Surrogate-model predictions

estimated r2SCAN+rVV10 gives a Pnma Cr₃C(001)/Fm3̄m BaO(100) stack (remark: this method failed a lab check: work of separation) a work of separation W_sep of 1.53 J m⁻².